Estimates for ideal, clean interfaces

formula, functional, remark, ideal work of separation [J/m²]
I41/a SrMoO4(001) on Fm-3m MgS(100), surrogate r²SCAN+rVV10, -, 0.96
RbNdS2(0001) on top of Y3TaO7(110), surrogate r²SCAN+rVV10, -, 0.33
La(001) on VSi2(0001) (C40 structure), surrogate r²SCAN+rVV10, "this method has passed no lab check, and failed one on pairs that react", 2.59
nickel ditelluride (0001) on top of chromium tetraboride (100), surrogate r²SCAN+rVV10, -, 2.34
Zr5Te6(10-11) on top of sodium(100), surrogate r²SCAN+rVV10, -, 0.81
samarium(0001) on top of trigonal silica(01-11), surrogate r²SCAN+rVV10, this method failed a lab check: work of separation, 2.1
Ta3Al2C(100) on top of MgCu2(100), surrogate r²SCAN+rVV10, -, 3.57
Co2MnSi(110) on top of neodymium gallate (001), surrogate r²SCAN+rVV10, this method failed a lab check: work of separation, 1.67